Surrogate-model predictions

| Compound | Theory | Remark | Work of separation [J/m²] |
|---|---|---|---|
| Hf2Si(211)/TaP(001) | ML-r2SCAN+rVV10 | - | 4.3 |
| BaMoO3(100)/Mg3NF3(100) | ML-r2SCAN+rVV10 | this method failed a lab check: work of separation | 3.2 |
| Mo5Ge3(100)/NbGa3(101) | ML-r2SCAN+rVV10 | - | 2.4 |
| P63/mmc Mo2GaC(0001) on Im-3m Li(100) | ML-r2SCAN+rVV10 | - | 2.5 |
| Pmmn Ag3Sn(100) on Pm-3m TiRe(111) | ML-r2SCAN+rVV10 | - | 3.2 |
| Ca(001) on top of TiAl-terminated Ti3AlC(001) (antiperovskite type) | ML-r2SCAN+rVV10 | this method has passed no lab check, and failed one on pairs that react | 1.5 |
| Pt(111) on LiTaO3(10−10) (lithium niobate structure) | ML-r2SCAN+rVV10 | this method failed a lab check: a work of adhesion's change between two substrates | 1.2 |
| Ti(0001)/Hf5Si3(0001) | ML-r2SCAN+rVV10 | - | 4.2 |
| P6/mmm VB2(10-11) on P42/mnm TaO2(100) | ML-r2SCAN+rVV10 | - | 1.4 |
| Fdd2 PtF4(100) on C2/m Ga2O3(100) | ML-r2SCAN+rVV10 | - | 1 |
| Ta2Si(211)/CsH(100) | ML-r2SCAN+rVV10 | this method failed a lab check: work of separation | 1 |
| NdPt2(110)/LiPb(01-12) | ML-r2SCAN+rVV10 | - | 1.9 |